- tetragonal Cs$_{2}$HgO$_{2}$(001) with a trigonal ZrTe$_{2}$(0001) overlayer: ML-r2SCAN+rVV10 (remark: this method failed a lab check) work of separation 0.3 J/m²
- Ca2CrAsO6 [C2/c]: ML-r2SCAN+U hole mass 5 m_e
- B1 Cu1 Hg1 Se3 [P2$_{1}$, no. 4]: ML-DFT-HSE06 (remark: without LO-TO splitting) highest zone-center phonon frequency 718 cm⁻¹
- KBr(001) (rock salt structure)/CuZn(110) interface: ML-r2SCAN+rVV10 (remark: this method failed a lab check) work of separation 0.3 J/m²
- As5 Ca4 Te9 Y12 [R3m, no. 160]: ML-r2SCAN+rVV10 plasma frequency 2.2 eV
- SrZn2US6 [R3]: ML-DFT-HSE06 predicted band gap 2.0 eV
- As1 Cs3 Se4 [I$\bar{4}$2m, no. 121]: ML-DFT-r2SCAN shear modulus 5 GPa
- Bi10 Fe5 O40 Ru3 U2 [P2$_{1}$, no. 4]: ML-r2SCAN+U mean electron effective mass 6 electron masses
- Br2 Cl4 Se6 V3 [P2$_{1}$/c, no. 14]: ML-r2SCAN+rVV10 hole mass 7 m_e
- S-As-Sb-Ge glass (30 at.% As, 12 at.% Sb and 7 at.% Ge, balance S): ML-r2SCAN+D3 (remark: a learned potential made the glass) formation energy -0.1 eV/atom
- Ru1 Sc1 [Pm$\bar{3}$m, no. 221], (100) surface: ML-DFT-r2SCAN work function 3.5 eV
- amorphous Y47Si37Ta16 oxynitride with 18% N: an ML model of a learned potential density 4.9 g/cm³
- Au3 La3 Sn4 [I$\bar{4}$3d, no. 220], Au-site vacancy (V$_{Au}$), in the growth that favours it most: ML-r2SCAN+rVV10 with HSE06 band edges (remark: further charges may be stable) formation energy with Fermi level in mid gap 0.4 eV
- Al1 La3 O6 [Cmc2$_{1}$, no. 36]: ML-DD-r2SCANH with spin-orbit coupling predicted band gap 7.0 eV
- Bi3 La1 Te6 [P2$_{1}$/m, no. 11], O incorporated on the Bi sublattice (O$_{Bi}$): ML-r2SCAN+rVV10 with HSE06 band edges (remark: further charges may be stable) transition level above valence band (0/-1) 0.2 eV
- Cr1 Hf2 Sn3 [R$\bar{3}$m, no. 166]: ML-DFT-r2SCAN plasma frequency 2.9 eV